Crystal, Theory, Remark, Work of separation [J m-2]
NiSb (10-10) [P63/mmc] on top of IrGe4 (10-11) [P3121], ML-r2SCAN+rVV10, this method failed a lab check, 1.51
"WO3 (001) [P4/nmm] on top of HfO2 (001) [Pbca], coincidence cell 2", ML-r2SCAN+rVV10, this method failed a lab check, 1.06
CrB4 (101) [Pnnm] on top of MgGeO3 (010) [C2/c], ML-r2SCAN+rVV10, this method failed a lab check, 1.03
MoB (001) [I41/amd] on top of ThN (100) [Fm-3m], ML-r2SCAN+rVV10, this method failed a lab check, 2.90
"P4/mcc TaTe4(100) on Fm-3m CaF2(110), fit 2", ML-r2SCAN+rVV10, this method failed a lab check, 0.25
P42/mnm RuO2(100) on Fm-3m LaP(100), ML-r2SCAN+rVV10, this method failed a lab check, 1.79
SnO2 (100) [P42/mnm] on top of Ni2Si (001) [Pnma], ML-r2SCAN+rVV10, this method failed a lab check, 2.22
"CrB (111) [Cmcm] on top of Rh (100) [Fm-3m], coincidence cell 2", ML-r2SCAN+rVV10, this method failed a lab check, 5.27
CoAl (110) [Pm-3m] on top of InGaAs2 (100) [P-4m2] [zincblende (110)], ML-r2SCAN+rVV10, this method failed a lab check, 1.97
SnF4 (001) [I4/mmm] on top of Si2N2O (110) [Cmc21], ML-r2SCAN+rVV10, this method failed a lab check, 1.07
F-43m ZnS(110) on R-3m KNdTe2(10-14), ML-r2SCAN+rVV10, this method failed a lab check, 0.38
LiCl (100) [Fm-3m] on top of NbRuSb (110) [F-43m], ML-r2SCAN+rVV10, this method failed a lab check, 0.51
MoS2 (0001) [P63/mmc] on top of BaHCl (001) [P4/nmm], ML-r2SCAN+rVV10, this method failed a lab check, 0.24
"KCl (100) [Fm-3m] on top of Ge (100) [Fd-3m], coincidence cell 2", ML-r2SCAN+rVV10, this method failed a lab check, 0.28
"Ag2F (01-11) [P-3m1] on top of Pb2ZrTiO6 (100) [I4mm] [perovskite (110)], coincidence cell 3", ML-r2SCAN+rVV10, this method failed a lab check, 1.32
Na2Se (110) [Fm-3m] on top of ScB12 (110) [Fm-3m], ML-r2SCAN+rVV10, this method failed a lab check, 1.17
ZrB2 (0001) [P6/mmm] on top of TaN (100) [Fm-3m], ML-r2SCAN+rVV10, this method failed a lab check, 4.16
"TiSi2 (010) [Cmcm] on top of W (100) [Im-3m], coincidence cell 2", ML-r2SCAN+rVV10, this method failed a lab check, 5.25
KNO3 (11-20) [R3m] on top of Pd2Si (10-10) [P-62m], ML-r2SCAN+rVV10, this method failed a lab check, 0.67
"Pca21 ZrO2(110) on C2/c BiVO4(110), fit 2", ML-r2SCAN+rVV10, this method failed a lab check, 1.61
Fe2B (001) [I4/mcm] on top of GaAs (100) [F-43m], ML-r2SCAN+rVV10, this method failed a lab check, 2.79
NbGa3 (112) [I4/mmm] on top of TbZn (111) [Pm-3m], ML-r2SCAN+rVV10, this method failed a lab check, 2.76
Cu (100) [Fm-3m] on top of Mo2N (001) [I41/amd], ML-r2SCAN+rVV10, this method failed a lab check, 2.94
RuAs2 (010) [Pnnm] on top of Ni3C (01-12) [R-3c], ML-r2SCAN+rVV10, this method failed a lab check, 2.93